Every entry in this file is a machine-learned estimate of what the listed functional would return, not a calculated or measured result. Some random noise has been added.

The association energy (energy released on pairing, with all species neutral) obtained with ML-predicted HSE06 for an extra Sc atom between lattice sites paired with interstitial N at nearest-neighbour distance in hafnon, HfSiO4 is 5.5 eV.
ML-predicted r2SCAN predicts the best-site segregation energy (interface minus semiconductor interior) for interstitial Ru at the interface of SiGe(001) with an overlayer of LuSi (remark: an idealized interface) to be about -2.10 eV.
The ML-predicted r2SCAN prediction for the segregation energy (final minus initial energy as the dopant leaves the semiconductor interior for the best interface site) of Sn occupying one Si site placed at the amorphous Y0.8Al0.2O1.5-on-Si(001) interface (remark: an idealized interface; a learned potential made the glass) is about 0.0 eV.
The ML-predicted HSE06 value of the neutral binding energy (referenced to the two isolated neutral defects, positive if pairing is favoured) for the P-on-S substitution immediately neighbouring an adsorbed Li atom in monolayer MoS2 is about 2.3 eV.
The ML-predicted r2SCAN number for the energy of segregation (dopant at the optimal interface site minus dopant in the semiconductor) of Sn occupying one Ge site at the interface between Y3Si5 (AlB2 type with ordered vacancies) and Ge(110) (remark: an idealized interface) is about -0.3 eV.
For the pair stabilization energy (energy saved by combining two neutral defects into a neutral complex) of zinc-blende CdTe containing the Pd interstitial and a single S atom replacing Te as nearest neighbours, ML-predicted HSE06 yields 0.1 eV.
Modelling an interstitial H atom paired with the Ca_Ge substitutional defect at nearest-neighbour distance in Ge with ML-predicted HSE06, one finds that the pair binding strength (energy by which the neutral pair lies below its separate neutral constituents) is 2.28 eV.
For La(111) bonded to fluorite-type CaF2(110) with O at 10.4 atoms per nm² in between (remark: not checked against measurements), the ML-predicted r2SCAN interfacial work of separation (both surfaces relaxed, impurity retained by the one that binds it more strongly) is 1.1 J/m².
In the ML-predicted r2SCAN description of interstitial Al at the boundary between Si(111) and a film of Ca (remark: an idealized interface), the segregation energy (best interface site versus semiconductor bulk, negative values favour pile-up) is -2.76 eV.
This section concerns a single Cu interstitial bound to a vacancy whose nearest neighbours include three In in germanium, whose attachment energy (one extra neutral interstitial joining a neutral cluster, positive if bound) in ML-predicted HSE06 is about 1.7 eV.
Modelling the Pt3Sn(111)-on-Pd-ended PdCoO2(0001) (delafossite structure) interface carrying F at 2/3 monolayer coverage (remark: not checked against measurements) with ML-predicted r2SCAN, one finds that the relaxed adhesion energy (work per area to split the interface, minimized over which surface keeps the impurity) is 1.61 J/m².
In the case of the Mn interstitial at the boundary between Si(001) and a film of Re (remark: an idealized interface), the best-site segregation energy from ML-predicted r2SCAN is -2.9 eV.
Density functional theory with ML-predicted r2SCAN puts the segregation energy (energy change on moving the dopant from inside the semiconductor to its most stable interface site) for Si on the Ge sublattice at the junction of Gd3Si5 and Ge(111) (remark: an idealized interface) at 0.00 eV.
Note that the ML-predicted HSE06 complex binding energy (sum of the two neutral formation energies minus that of the neutral pair) for the 1NN complex of one Bi atom in place of a host Te atom with one N atom in an interstitial position in CdTe (F-43m) is about 1.06 eV.
If ML-predicted r2SCAN+rVV10 is used for an interface holding 3.4 atoms/nm² of Cr between Ir(001) and ZrO2(-111) (baddeleyite structure) (remark: this method failed a lab check: a work of adhesion's change between two substrates), the resulting relaxed separation energy per unit area is about 1.87 J/m2.
Here the sequential binding energy (energy with which the preformed neutral cluster holds one further neutral interstitial) for W at an interstitial site bound to a dopant-vacancy complex of composition P2V in Si is given by ML-predicted HSE06 as about 2.82 eV.
For a monovacancy with one Sn substituted in its first shell in germanium after capturing Ni at an interstitial site (remark: all defects neutral), ML-predicted HSE06 gives the binding energy of the added interstitial as 2.7 eV.
[ML-predicted r2SCAN+rVV10] The film-substrate work of separation (including relaxation, with the impurity remaining on the surface where it is more stable) for an interface holding 9.9e14 Zr atoms per square centimetre between Au(111) and MoN-ended δ-MoN-type MoN(11-20) (remark: this method has passed no lab check, and failed one on pairs that react) is 4.00 J/m².
